Compound  Space group  Case  Method  Remark  Result
magnesium metaphosphate  R3, #146  -  ML-r2SCANh  -  ion-clamped dielectric constant 2.37
amorphous B92H8 at 2.796 g/cm³  -  -  ML-r2SCAN+rVV10  a learned potential made the glass  energy of formation ΔEf 0.28 eV/atom
NaFe3Pb2  C2/m, #12  -  ML-r2SCAN+rVV10  -  compression modulus 50.6 GPa
ordered Ga4.5In0.5Hf  P4/mmm, #123  -  ML-r²SCAN  -  predicted bandgap 0.00 eV
DyErAl6Br12Cl12  P3_2, #145  -  ML-r2SCAN+rVV10  -  shear modulus μ 4.74 GPa
CaAl16Si2PdAu8  R3m, #160  -  ML-r²SCAN  -  formation enthalpy -0.47 eV/atom
a-Te-Ge-Se-Sb (19 at.% Ge, 12 at.% Se and 9 at.% Sb, balance Te)  -  -  ML-r2SCAN+rVV10  a learned potential made the glass  density (d) 5.38 g cm⁻³
KNp(SeO3)Cl2  P2_1/c, #14  -  ML-r2SCAN+rVV10  -  compression modulus 27.7 GPa
ScPd3 in contact with ZnTe(001)  -  -  ML-r2SCAN with HSE06 band edges  this method failed a lab check  n-type Schottky barrier 1.04 eV
(100) Nd4MgRu surface  F-43m, #216  -  ML-r²SCAN  -  work function φ 2.87 eV
LaFeF6  P2_1/m, #11  evaluated at temperature T = 300 K  ML-r2SCAN+U  -  lattice thermal conductivity without isotope scattering 1.53 W m-1 K-1
Cs2Au2P2S6  C2/m  -  ML-r2SCAN+rVV10  -  compression modulus 18.1 GPa
amorphous lead titanium oxide (Pb0.55Ti0.45O1.45)  -  -  ML-r2SCAN with HSE06's shift  a learned potential made the glass; this method failed a lab check  predicted band gap energy by the Tauc method 3.42 eV
single-layer α-In2Se3 (octahedral In down) contacted by Sc(0001)  -  -  ML-r2SCAN+rVV10  -  unrelaxed interfacial cleavage energy 6.59 J/m^2
(112) LaMnS3 surface  Pnma, #62  -  ML-r²SCAN  -  surface energy 0.58 J/m^2
BN(111)B [F-43m] with a ScS(100) [Fm-3m] overlayer  -  -  ML-r2SCAN+rVV10 with HSE06 band edges  this method failed a lab check  n-type Schottky barrier 3.21 eV
MnVO4  Imma  -  ML-HSE  -  ion-clamped dielectric constant 5.80
Al2SnSe4  I4/m  (211) surface  ML-r2SCAN+rVV10  -  surface energy 0.32 J/m^2
C2/m Ni3Sn4(001) on I-4 ZnGa2Te4(001), fit 3  -  -  ML-r2SCAN+rVV10  this method failed a lab check  ideal work of separation 1.05 J/m^2
NbRh3 on Ge(111)  -  -  ML-r2SCAN with HSE06 band edges  this method failed a lab check  n-type Schottky barrier 0.64 eV
Fm-3m PrH2(110) on Pm-3m PbTiO3(100)  -  -  ML-r2SCAN+rVV10  this method failed a lab check  ideal work of separation 2.14 J/m^2
Ca4PtPb3  P4/mmm, #123  -  ML-r²SCAN  -  predicted bandgap 0.00 eV
amorphous W oxynitride with 27% N  -  -  ML-r2SCAN+rVV10  a learned potential made the glass  energy of formation ΔEf -1.84 eV/atom
BaHf0.75Zr0.25O3/AgTaO3 heterojunction, coherently strained to (001)-oriented PbHf0.25Sn0.75O3  -  -  an ML model of a dielectric-dependent hybrid + SOC  this method failed a lab check  barrier height for electrons going from BaZr0.25Hf0.75O3 to AgTaO3 -1.53 eV